Estimated by a model fitted to DFT

With surrogate r²SCAN+rVV10, we obtain for LaSF(001)/NaLuS$_2$(10$\bar{1}$4) a work of separation of 1.06 J/m².

With surrogate r²SCAN+rVV10, we obtain for InGaO$_3$(11$\bar{2}$0)/NaBr(110) a work of separation of 0.77 J/m².

With surrogate r²SCAN+rVV10, we obtain for Gd$_2$BiO$_2$(001)/MoSi$_2$(001) a work of separation of 2.57 J/m².

Calculations on MoP(10$\bar{1}$0)/WB(001) with surrogate r²SCAN+rVV10 yield a work of separation of 2.91 J/m².

With surrogate r²SCAN+rVV10, we obtain for Ag(110)/RbLuS$_2$(0001) (remark: this method failed a lab check: work of separation) a work of separation of 0.28 J/m².

With surrogate r²SCAN+rVV10, we obtain for P-3m1 MgCl2(0001) on P-6m2 InSe(0001) a work of separation of 0.18 J/m².

Calculations on Pd(111)/YGe$_3$(001) with surrogate r²SCAN+rVV10 yield a work of separation of 3.52 J/m².

Calculations on AcH$_2$(111)/TiIr$_3$(111) with surrogate r²SCAN+rVV10 yield a work of separation of 2.85 J/m².

Calculations on ZrGeO$_4$(001)/NaH(100) with surrogate r²SCAN+rVV10 yield a work of separation of 0.73 J/m².

With surrogate r²SCAN+rVV10, we obtain for P63/mmc Ta4AlC3(0001) on R-3m PtCoO2(0001) a work of separation of 7.35 J/m².

Calculations on Ti$_2$O(0001)/TiC(100) with surrogate r²SCAN+rVV10 yield a work of separation of 4.17 J/m².

Calculations on CuAlSe$_2$(101)/CuGaS$_2$(101) with surrogate r²SCAN+rVV10 yield a work of separation of 1.7 J/m².